Estimated by a model fitted to DFT

Task: estimate the ML-r2SCAN+rVV10 result for orthorhombic In4Te3(010) deposited on orthorhombic CaCl2(110).
Answer: interfacial work of separation 0.2 J m-2

Task: estimate the ML-r2SCAN+rVV10 result for orthorhombic Ti3B4(001) deposited on cubic NiAl(110).
Answer: interfacial work of separation 3.2 J m-2

Task: estimate the ML-r2SCAN+rVV10 result for P6222 TaGe2(10-11) on R-3m NaInS2(10-14) (remark: this method failed a lab check: work of separation).
Answer: interfacial work of separation 0.8 J m-2

Task: estimate the ML-r2SCAN+rVV10 result for fcc Co(100) deposited on trigonal IrGe4(10-10).
Answer: interfacial work of separation 3.4 J m-2

Task: estimate the ML-r2SCAN+rVV10 result for mullite-type Bi2Al4O9(010) deposited on layered LiNbO2(0001).
Answer: interfacial work of separation 0.8 J m-2

Task: estimate the ML-r2SCAN+rVV10 result for P-3m1 Ag2F(01-11) on R-3m PdCoO2(0001).
Answer: interfacial work of separation 2.6 J m-2

Q: What does ML-r2SCAN+rVV10 give for rutile IrO2(101) deposited on hexagonal ZrNi3(0001)?
A: The interfacial work of separation is 3.9 J m-2.

Q: What does ML-r2SCAN+rVV10 give for Pm-3m ThTe(111) on Pm-3m PrMg(110)?
A: The interfacial work of separation is 1.5 J m-2.

Task: estimate the ML-r2SCAN+rVV10 result for A15 Cr3Si(111) deposited on trigonal SiO2(10-10) (remark: this method failed a lab check: work of separation).
Answer: interfacial work of separation 3 J m-2

Task: estimate the ML-r2SCAN+rVV10 result for Pm-3m NiAl(110) on I4/mmm Rb2HgO2(001) (remark: this method failed a lab check: work of separation).
Answer: interfacial work of separation 0.4 J m-2

Q: What does ML-r2SCAN+rVV10 give for tetragonal Pt3Ge(101) deposited on cubic Tl2PtCl6(100) (remark: this method failed a lab check: work of separation)?
A: The interfacial work of separation is 0.6 J m-2.

Q: What does ML-r2SCAN+rVV10 give for B27-TiB(101) deposited on tetragonal WSi2(101)?
A: The interfacial work of separation is 3.9 J m-2.

Task: estimate the ML-r2SCAN+rVV10 result for orthorhombic TiGe2(111) deposited on tetragonal Rb2HgO2(001) (remark: this method failed a lab check: work of separation).
Answer: interfacial work of separation 0.4 J m-2

Q: What does ML-r2SCAN+rVV10 give for P6/mmm YSi2(10-11) on C2/m Nb6C5(110)?
A: The interfacial work of separation is 2.6 J m-2.

Q: What does ML-r2SCAN+rVV10 give for tetragonal YSi2(001) deposited on tetragonal Zr3Ge(100)?
A: The interfacial work of separation is 3.2 J m-2.

Q: What does ML-r2SCAN+rVV10 give for Fm-3m Ir(100) on Pnma Cs2S(001) (remark: this method failed a lab check: work of separation)?
A: The interfacial work of separation is 1.5 J m-2.

Task: estimate the ML-r2SCAN+rVV10 result for P-6m2 MoC(10-10) on Pm-3m ScPt3(110).
Answer: interfacial work of separation 4.5 J m-2

Task: estimate the ML-r2SCAN+rVV10 result for the Ba(110)–NaTaO3(010) (orthorhombic perovskite structure) interface (remark: this method failed a lab check: a work of adhesion's change between two substrates).
Answer: interfacial work of separation 1 J m-2

Q: What does ML-r2SCAN+rVV10 give for fcc Rh(111) deposited on tetragonal Ca4As2O(001) (remark: this method failed a lab check: work of separation)?
A: The interfacial work of separation is 2 J m-2.

Q: What does ML-r2SCAN+rVV10 give for tetragonal Ti5Se4(110) deposited on cubic SrCl2(111) (remark: this method failed a lab check: work of separation)?
A: The interfacial work of separation is 0.3 J m-2.

Task: estimate the ML-r2SCAN+rVV10 result for the Sb(0001)–LiTaO3(11−20) (lithium niobate structure) interface (remark: this method failed a lab check: a work of adhesion's change between two substrates).
Answer: interfacial work of separation 0.3 J m-2

Q: What does ML-r2SCAN+rVV10 give for trigonal Pr2O2S(01-11) deposited on tetragonal PtS(110)?
A: The interfacial work of separation is 1.1 J m-2.

Q: What does ML-r2SCAN+rVV10 give for bcc W(100) deposited on tetragonal CoGa3(001)?
A: The interfacial work of separation is 4.6 J m-2.

Q: What does ML-r2SCAN+rVV10 give for the Cu(111)–PtSi(210) (MnP structure) interface (remark: this method has passed no lab check, and failed one on pairs that react)?
A: The interfacial work of separation is 2.7 J m-2.